Mg2CdSe3 (#9), promethium substituting for cadmium (PmCd) by an ML model of the study of a defect (r²SCAN+rVV10, against HSE06's band edges, with one trapped carrier's self-interaction removed) (remark: further charges may be stable) -> mid-gap defect formation energy in the most favourable chemical-potential limit 0.89 eV
CaMg(AsO4)F (C2/c), Si on As's site, in the growth that favours it most by ML-r²SCAN with HSE06 band edges (remark: further charges may be stable) -> ΔHf (EF = E_VBM + Eg/2) 0.40 eV
HgSrS2 (#58), lanthanum substituting for strontium (LaSr) by an ML model of the study of a defect (r²SCAN, against HSE06's band edges) (remark: further charges may be stable) -> mid-gap defect formation energy in the most favourable chemical-potential limit -0.04 eV
NiCuSbS3 (#19), cobalt substituting for nickel (CoNi), in the growth that favours it most by ML-r²SCAN with HSE06 band edges (remark: further charges may be stable) -> ΔHf (EF = E_VBM + Eg/2) 0.54 eV
AlYO3 (#16), vacancy on the oxygen sublattice (VO), in the growth that favours it most by ML-r²SCAN with HSE06 band edges (remark: further charges may be stable) -> ΔHf (EF = E_VBM + Eg/2) 0.42 eV
Nb7LaO19 (#150), magnesium substituting for lanthanum (MgLa), in the growth that favours it most by ML-r²SCAN with HSE06 band edges (remark: further charges may be stable) -> ΔHf (EF = E_VBM + Eg/2) 1.60 eV
Ca3POSe3 (Cm), Ge on Se's site by an ML model of the study of a defect (r²SCAN, against HSE06's band edges) (remark: further charges may be stable) -> mid-gap defect formation energy in the most favourable chemical-potential limit 3.20 eV
NaSr3GeSe3 (I-43m), Sr on Ge's site, in the growth that favours it most by ML-r²SCAN with HSE06 band edges (remark: further charges may be stable) -> ΔHf (EF = E_VBM + Eg/2) 2.05 eV
W9Se6S11 (#12), vacancy on the tungsten sublattice (VW), in the growth that favours it most by ML-r²SCAN+rVV10 with HSE06 band edges (remark: further charges may be stable) -> ΔHf (EF = E_VBM + Eg/2) 3.77 eV
BiAg3S3 (#161), vacancy on the silver sublattice (VAg), in the growth that favours it most by ML-r²SCAN with HSE06 band edges (remark: further charges may be stable) -> ΔHf (EF = E_VBM + Eg/2) -0.18 eV
NaBiTeS (R3m), S on Na's site, in the growth that favours it most by ML-r²SCAN+rVV10 with HSE06 band edges (remark: further charges may be stable) -> ΔHf (EF = E_VBM + Eg/2) 1.43 eV
AgPtGaO4 (Imma), Pt on Ag's site, in the growth that favours it most by ML-r²SCAN with HSE06 band edges (remark: further charges may be stable) -> ΔHf (EF = E_VBM + Eg/2) 1.99 eV
Mg2P2O7 (C2/m), Cu on Mg's site, in the growth that favours it most by ML-r²SCAN with HSE06 band edges (remark: further charges may be stable) -> ΔHf (EF = E_VBM + Eg/2) 0.28 eV
ZnCd2Te3 (#9), gadolinium substituting for cadmium (GdCd), in the growth that favours it most by ML-r²SCAN+rVV10 with HSE06 band edges (remark: further charges may be stable) -> ΔHf (EF = E_VBM + Eg/2) 1.06 eV
CuBTe2 (#33), promethium substituting for copper (PmCu), in the growth that favours it most by ML-r²SCAN with HSE06 band edges (remark: further charges may be stable) -> ΔHf (EF = E_VBM + Eg/2) 4.59 eV
Cu2InAlSeS3 (P1), Fe on Al's site by an ML model of the study of a defect (r²SCAN, against HSE06's band edges) (remark: further charges may be stable) -> mid-gap defect formation energy in the most favourable chemical-potential limit 0.05 eV
GaAgSe2 (#122), antimony substituting for selenium (SbSe), in the growth that favours it most by ML-r²SCAN with HSE06 band edges (remark: further charges may be stable) -> ΔHf (EF = E_VBM + Eg/2) 1.17 eV
YAsO4 (#141), nitrogen substituting for oxygen (NO), in the growth that favours it most by ML-r²SCAN with HSE06 band edges (remark: further charges may be stable) -> ΔHf (EF = E_VBM + Eg/2) 3.35 eV
GeSi2As3 (#12), vacancy on the arsenic sublattice (VAs), in the growth that favours it most by ML-r²SCAN+rVV10 with HSE06 band edges (remark: further charges may be stable) -> ΔHf (EF = E_VBM + Eg/2) 2.12 eV
AgLa4Na3Se6S2 (#166), vacancy on the selenium sublattice (VSe) by an ML model of the study of a defect (r²SCAN, against HSE06's band edges) (remark: further charges may be stable) -> mid-gap defect formation energy in the most favourable chemical-potential limit 2.95 eV
In2Li2GeS6 (#9), vacancy on the indium sublattice (VIn), in the growth that favours it most by ML-r²SCAN with HSE06 band edges (remark: further charges may be stable) -> ΔHf (EF = E_VBM + Eg/2) 2.16 eV
NaBC (#187), calcium substituting for sodium (CaNa), in the growth that favours it most by ML-r²SCAN with HSE06 band edges (remark: further charges may be stable) -> ΔHf (EF = E_VBM + Eg/2) 0.72 eV
corundum-type Nb2Mg4O9, lithium substituting for magnesium (LiMg), in the growth that favours it most by ML-r²SCAN with HSE06 band edges (remark: further charges may be stable) -> ΔHf (EF = E_VBM + Eg/2) 0.26 eV
Eu3B12S7O14 (Pmn21), O vacancy, in the growth that favours it most by ML-r²SCAN with HSE06 band edges (remark: further charges may be stable) -> ΔHf (EF = E_VBM + Eg/2) 2.06 eV
GaScCaBaO4 (#12), scandium-on-gallium antisite defect (ScGa), in the growth that favours it most by ML-r²SCAN with HSE06 band edges (remark: further charges may be stable) -> ΔHf (EF = E_VBM + Eg/2) 2.09 eV
Re2O4Cl5 (#1), sulfur substituting for chlorine (SCl), in the growth that favours it most by ML-r²SCAN with HSE06 band edges (remark: further charges may be stable) -> ΔHf (EF = E_VBM + Eg/2) 1.74 eV
HgLi2GeTe4 (#7), lithium-on-germanium antisite defect (LiGe), in the growth that favours it most by ML-r²SCAN with HSE06 band edges (remark: further charges may be stable) -> ΔHf (EF = E_VBM + Eg/2) 1.45 eV
ordered Cd0.5Zn0.5Se (#8), fluorine substituting for selenium (FSe), in the growth that favours it most by ML-r²SCAN+rVV10 with HSE06 band edges (remark: further charges may be stable) -> ΔHf (EF = E_VBM + Eg/2) 0.89 eV
W2Ti13O32 (#5), oxygen interstitial (O(i)), in the growth that favours it most by ML-r²SCAN with HSE06 band edges (remark: further charges may be stable) -> ΔHf (EF = E_VBM + Eg/2) 2.03 eV
CuCa5O6 (#12), gadolinium substituting for copper (GdCu), in the growth that favours it most by ML-r²SCAN with HSE06 band edges (remark: further charges may be stable) -> ΔHf (EF = E_VBM + Eg/2) 0.87 eV
Ti2BaSeS3O (#2), aluminum substituting for titanium (AlTi), in the growth that favours it most by ML-r²SCAN+rVV10 with HSE06 band edges (remark: further charges may be stable) -> ΔHf (EF = E_VBM + Eg/2) 1.33 eV
SrSO4 (#62), yttrium substituting for strontium (YSr), in the growth that favours it most by ML-r²SCAN with HSE06 band edges (remark: further charges may be stable) -> ΔHf (EF = E_VBM + Eg/2) 0.96 eV